Approximate values from a learned model for known or invented materials (not first-principles results).

ML-r2SCAN+rVV10 run on AsSb₁₅Br₄₈ (Cm, no. 8), (111) surface plane finished: γ_surf = 0.2 J/m²
ML-r²SCAN run on Zr2Pb (Pnma), (100) surface finished: γ_surf = 1.5 J/m²
ML-r²SCAN run on Rh₅Zn₂ (C2/m, no. 12), (100) surface plane finished: γ_surf = 2.1 J/m²
ML-r²SCAN run on Ti₃Pd₂Al (Cmmm, no. 65), (110) surface plane finished: γ_surf = 1.9 J/m²
ML-r2SCAN+rVV10 run on CsKSnSeS2 (C2/m), (31-1) surface finished: γ_surf = 0.3 J/m²
ML-r²SCAN run on Na₂Zn₁₇ (R-3m, no. 166), (10-11) surface plane finished: γ_surf = 0.9 J/m²
ML-GGA-PBEsol run on Ca₃NiO (Pm-3m, no. 221), (100) surface plane finished: γ_surf = 0.7 J/m²
ML-r²SCAN run on Ra₄Y₇Ni₂S₄ (Imm2, no. 44), (130) surface plane finished: γ_surf = 0.5 J/m²
ML-GGA-PBEsol run on ordered Zr₀.₅Hf₀.₅Ru₂ (F-43m, no. 216), (111) surface plane finished: γ_surf = 2.7 J/m²
ML-r2SCAN+rVV10 run on MnHfO4 (P2/c), (010) surface finished: γ_surf = 1.6 J/m²
ML-GGA-PBEsol run on Ni₂Al₃Si (R3m, no. 160), (0001) surface plane finished: γ_surf = 1.6 J/m²
ML-r2SCAN+rVV10 run on CaO (Fm-3m), (211) surface finished: γ_surf = 1.6 J/m²